ML estimates for materials that may not exist (not first-principles results):

When hexagonal Al2Y2B2O9 in #194 is calculated with ML-DFT-HSE06, the high-frequency dielectric constant is 3.03.